Task: estimate the ML-r²SCAN+rVV10 result for Sr2CdSbAs (Cmc21) (at 300 K).
Answer: isochoric heat capacity 1.3 MJ/(m³ K)

Q: What does ML-r²SCAN+U give for Ba3Mn2TiO9 (P-3m1) (at 300 K)?
A: The isochoric heat capacity is 2.7 MJ/(m³ K).

Task: estimate the ML-r²SCAN+U result for Cs4NpMnAgSnF12 (Fdd2) (at 300 K).
Answer: isochoric heat capacity 1.9 MJ/(m³ K)

Task: estimate the ML-r²SCAN result for MnTh<sub>2</sub>Se<sub>5</sub> (C2/c) (at 300 K).
Answer: isochoric heat capacity 1.6 MJ/(m³ K)

Q: What does ML-r²SCAN+U give for BaNiF<sub>5</sub> (P2<sub>1</sub>2<sub>1</sub>2<sub>1</sub>) (at 300 K)?
A: The isochoric heat capacity is 2.6 MJ/(m³ K).

Q: What does ML-r²SCAN give for KMnPtCl<sub>6</sub> (P312) (at 300 K)?
A: The isochoric heat capacity is 1.4 MJ/(m³ K).

Q: What does ML-r²SCAN give for La2NaP2O (C2/m) (at 300 K)?
A: The isochoric heat capacity is 1.6 MJ/(m³ K).

Task: estimate the ML-r²SCAN result for CaSc<sub>12</sub>O<sub>19</sub> (P6<sub>3</sub>mc) (at 300 K).
Answer: isochoric heat capacity 2.6 MJ/(m³ K)